Estimated by a model fitted to DFT

Compound  Symmetry  Case  Theory  Remark  Result
β-Ga<sub>2</sub>O<sub>3</sub>  C2/m  (Be<sub>Ga</sub>–O<sub>i</sub>) defect complex  estimated HSE06  shallow levels aren't counted  transition level above valence band (+1/0) 1.02 eV
InGaZnO<sub>4</sub> (indium gallium zinc oxide)  P2/m  (Ca<sub>Ga</sub>–Mn<sub>Ga</sub>) defect complex, alloy with ordered site occupancy  ML-estimated HSE06  shallow levels aren't counted  transition level above valence band (+1/0) 0.75 eV
rhombohedral LaAlO3  R-3c  vacancy of La next to a vacancy of La  ML-estimated HSE06  shallow levels aren't counted  transition level above valence band (-3/-4) 1.13 eV
cubic O<sub>3</sub>Y<sub>2</sub>  -  (V<sub>O</sub>–K<sub>i</sub>) defect complex  surrogate HSE06  shallow levels aren't counted  transition level above valence band (+1/0) 4.89 eV
sinoite (N<sub>2</sub>OSi<sub>2</sub>)  -  (Sc<sub>Si</sub>–V<sub>N</sub>) defect complex  ML-predicted HSE06  shallow levels aren't counted  transition level above valence band (0/-1) 3.97 eV
4H-CSi  P6<sub>3</sub>mc  (Ti<sub>Si</sub>–C<sub>i</sub>) defect complex  surrogate HSE06  shallow levels aren't counted  transition level above valence band (+1/0) 1.36 eV
zinc-blende SiGe  F-43m  C on Si's site next to F on Ge's site, an ordered alloy  surrogate HSE06  shallow levels aren't counted  transition level above valence band (0/-1) 0.88 eV
beta-N<sub>4</sub>Si<sub>3</sub>  P6<sub>3</sub>/m  (Re<sub>Si</sub>–Li<sub>i</sub>) defect complex  estimated HSE06  shallow levels aren't counted  transition level above valence band (-1/-2) 4.83 eV
wurtzite GaN  P6<sub>3</sub>mc  (Fe<sub>Ga</sub>–Y<sub>Ga</sub>) defect complex  ML-predicted HSE06  shallow levels aren't counted  transition level above valence band (+1/0) 0.06 eV
ordered Hf<sub>0.5</sub>Zr<sub>0.5</sub>O<sub>2</sub>  Pc  (Y<sub>Hf</sub>–Zn<sub>Hf</sub>) defect complex, alloy with ordered site occupancy  estimated HSE06  shallow levels aren't counted  transition level above valence band (0/-1) 0.86 eV
hafnon (HfO<sub>4</sub>Si)  -  (W<sub>Si</sub>–V<sub>O</sub>) defect complex  estimated HSE06  shallow levels aren't counted  transition level above valence band (-1/-2) 5.73 eV
hexagonal GeO<sub>2</sub>  -  (Lu<sub>Ge</sub>–Ti<sub>Ge</sub>) defect complex  ML-estimated HSE06  shallow levels aren't counted  transition level above valence band (+1/0) 1.16 eV